These calculated values have been blurred a little, so none is exact.

The approximate dielectric-dependent hybrid with spin–orbit coupling number for the conduction band offset (β-Al$_{1.25}$In$_{0.25}$Ga$_{0.5}$O$_{3}$ relative to β-Al$_{0.5}$Ga$_{1.5}$O$_{3}$) of β-Ga$_{1.5}$Al$_{0.5}$O$_{3}$/β-Al$_{1.25}$In$_{0.25}$Ga$_{0.5}$O$_{3}$ on a ($\bar{2}$01) β-Ga$_{2}$O$_{3}$ substrate is about 0.34 eV.
System: Ge$_{0.0625}$Si$_{0.9375}$/Ge$_{0.3125}$Si$_{0.6875}$ on a (001) Si$_{0.6875}$Ge$_{0.3125}$ substrate; functional: approximate HSE06 with spin–orbit coupling; conduction band offset (Si$_{0.6875}$Ge$_{0.3125}$ relative to Si$_{0.9375}$Ge$_{0.0625}$): 0.0 eV.
Question: For ZnS0.0625Te0.9375/MgSe on CdSe(001), what is the conduction band offset (MgSe relative to ZnS$_{0.0625}$Te$_{0.9375}$) in approximate HSE06 with spin–orbit coupling? Answer: about -0.4 eV.
System: GaAs/Ga$_{0.9375}$In$_{0.0625}$P on a (001) GaAs substrate; functional: approximate HSE06 with spin–orbit coupling; conduction band offset (In$_{0.0625}$Ga$_{0.9375}$P relative to GaAs): about 0.11 eV.
With the approximate dielectric-dependent hybrid with spin–orbit coupling functional, the conduction band offset (KTaO$_{3}$ relative to La$_{0.5}$Bi$_{0.5}$GaO$_{3}$) for Bi$_{0.5}$La$_{0.5}$GaO$_{3}$/KTaO$_{3}$ on a (001) La$_{0.5}$Bi$_{0.5}$GaO$_{3}$ substrate (remark: this method failed a lab check: barrier for electrons) works out to about -1.03 eV.
Approximate HSE06 with spin–orbit coupling | GaAs/Ge0.96875Sn0.03125 on Ge(110) (remark: this method failed a lab check: barrier for electrons) | conduction band offset (Ge$_{0.96875}$Sn$_{0.03125}$ relative to GaAs) | about 0.1 eV
With the approximate HSE06 with spin–orbit coupling functional, the conduction band offset (InP relative to In$_{0.3125}$Ga$_{0.6875}$As$_{0.8125}$P$_{0.1875}$) for In$_{0.3125}$Ga$_{0.6875}$As$_{0.8125}$P$_{0.1875}$/InP on a (001) InP substrate works out to 0.1 eV.
For β-Ga$_{1.75}$Al$_{0.25}$O$_{3}$/β-AlGaO$_{3}$ on a (001) β-Al$_{0.25}$Ga$_{1.75}$O$_{3}$ substrate, the conduction band offset (β-AlGaO$_{3}$ relative to β-Al$_{0.25}$Ga$_{1.75}$O$_{3}$) expected from approximate dielectric-dependent hybrid with spin–orbit coupling is about 0.8 eV.
Checked the approximate HSE06 with spin–orbit coupling conduction band offset (In$_{0.875}$Al$_{0.125}$P relative to In$_{0.6875}$Al$_{0.3125}$P) for Al$_{0.3125}$In$_{0.6875}$P/Al$_{0.125}$In$_{0.875}$P on a (001) In$_{0.875}$Al$_{0.125}$P substrate and got -0.25 eV.
System: Mg$_{0.3125}$Zn$_{0.6875}$Se/AlAs on a (110) GaAs substrate (remark: this method failed a lab check: barrier for electrons); functional: approximate HSE06 with spin–orbit coupling; conduction band offset (AlAs relative to Zn$_{0.6875}$Mg$_{0.3125}$Se): 0.39 eV.
Approximate HSE06 with spin–orbit coupling | In$_{0.1875}$Al$_{0.8125}$As$_{0.75}$Sb$_{0.25}$/In$_{0.375}$Ga$_{0.625}$As$_{0.875}$Sb$_{0.125}$ on a (001) InP substrate | conduction band offset (In$_{0.375}$Ga$_{0.625}$As$_{0.875}$Sb$_{0.125}$ relative to In$_{0.1875}$Al$_{0.8125}$As$_{0.75}$Sb$_{0.25}$) | about -0.7 eV
